Machine-learning estimates, not calculations

Task: estimate the ML-estimated HSE06 result for a complex of substitutional Be on the Ga sublattice and a La_Ga substitution in wurtzite GaN.
Answer: binding energy (positive if they attract) (Be_Ga(0) + La_Ga(+1) → Be_Ga–La_Ga(+1)) 1.04 eV

Q: What does ML-predicted HSE06 give for an extra Mn atom between lattice sites next to substitutional In on the Si site in c-Si?
A: The binding energy for In_Si(-1) + Mn_i(+2) → In_Si–Mn_i(+1) is 1.15 eV.

Q: What does ML-estimated HSE06 give for Y on Ti's site next to interstitial Na in anatase (TiO2)?
A: The binding energy for all-neutral constituents is 2.77 eV.

Task: estimate the ML-HSE06 result for Ca substituting for B paired with an extra H atom between lattice sites at nearest-neighbour distance in h-BN (P63/mmc) (remark: shallow levels aren't counted).
Answer: depth of the +1/0 level below the CBM 4.73 eV